Formula  Symmetry  Case  Functional  WF [eV]
AuBaLi  Cmcm  (011) surface plane  ML-r2SCAN+rVV10  2.47
Zn2Zr3  R-3c  (01-12) surface plane  ML-PBEsol  3.81
Y3Pd4In7  C2/m  (001) surface  ML-r2SCAN+rVV10  4.23
Sc4Tl2N3  P-3m1  (10-13) surface plane  ML-r²SCAN  3.27